1. Cs<sub>2</sub>MgZnF<sub>6</sub> [P4/mmm]: ML-r²SCAN electron effective mass 0.51 m_e
2. Y(SeO<sub>3</sub>)H [P2<sub>1</sub>/m]: ML-r²SCAN electron effective mass 1.63 m_e
3. Ge<sub>2</sub>WO<sub>5</sub> [C2]: ML-r²SCAN electron effective mass 1.74 m_e
4. MgCd7Ag2HgS10 [P2], carriers: electrons: ML-HSE06 with spin-orbit coupling where it matters, over all directions electron effective mass 0.190 m_e
5. Pb<sub>4</sub>H<sub>14</sub>I<sub>2</sub>N<sub>2</sub> [P2<sub>1</sub>/c]: ML-r2SCAN+rVV10 electron effective mass 0.46 m_e
6. Li<sub>2</sub>Cu<sub>3</sub>(SO<sub>3</sub>)<sub>2</sub>(SO<sub>4</sub>)<sub>2</sub> [C2/c]: ML-r²SCAN electron effective mass 21.9 m_e
7. CdZnHfS4 [Imma]: ML-HSE06 with spin-orbit coupling where it matters, over all directions electron effective mass 0.31 m_e
8. Mn<sub>3</sub>TeS<sub>2</sub>F<sub>6</sub> [P-3m1]: ML-r2SCAN+rVV10 electron effective mass 0.76 m_e
9. Bi3B7O12 [Cmc21]: ML-r2SCAN, without spin-orbit coupling, over all directions electron effective mass 0.64 m_e
10. FrBa<sub>6</sub>Te<sub>3</sub>H<sub>8</sub>N<sub>5</sub> [P31m]: ML-r2SCAN+rVV10 electron effective mass 0.55 m_e
11. Ba<sub>3</sub>CaOs<sub>2</sub>O<sub>9</sub> [P-3m1]: ML-r²SCAN electron effective mass 1.54 m_e
12. Sr<sub>2</sub>PN<sub>3</sub> [Cmce]: ML-r²SCAN electron effective mass 0.65 m_e
13. Ag<sub>2</sub>CdSnTe<sub>4</sub> [Pna2<sub>1</sub>], carriers: electrons: ML-HSE06 with spin-orbit coupling where it matters, over all directions electron effective mass 0.091 m_e
14. AlSnAsS<sub>6</sub> [P-31c]: ML-r²SCAN electron effective mass 0.41 m_e
15. Rb<sub>4</sub>U<sub>3</sub>PaPt<sub>4</sub>Se<sub>12</sub> [P-1]: ML-r2SCAN+rVV10 electron effective mass 9.8 m_e
16. Rb2Be2Si2O7 [Pnn2]: ML-r²SCAN electron effective mass 0.50 m_e
17. SnS<sub>2</sub>O<sub>6</sub>F<sub>2</sub> [P-3]: ML-r2SCAN+U+rVV10 electron effective mass 1.12 m_e
18. CaSr2Ge3O9 [Pca21]: ML-r²SCAN electron effective mass 0.45 m_e
19. BaCa<sub>2</sub>ZnS<sub>4</sub> [Cmcm]: ML-r²SCAN electron effective mass 0.51 m_e
20. SnGeRh4S10 [P1, triclinic]: ML-r2SCAN+rVV10 electron effective mass 1.04 m_e
21. C<sub>16</sub>H<sub>16</sub>NO<sub>2</sub>Ru [P-1]: ML-r²SCAN electron effective mass 9.8 m_e
22. Na2NiO3 [Ia-3]: ML-r2SCAN+U electron effective mass 2.31 m_e
23. Ta(IO<sub>3</sub>)<sub>4</sub> [P4<sub>2</sub>/n]: ML-r2SCAN+rVV10 electron effective mass 1.88 m_e
24. BiAsSe<sub>2</sub>IBr [P2<sub>1</sub>/c]: ML-r2SCAN+rVV10 electron effective mass 0.40 m_e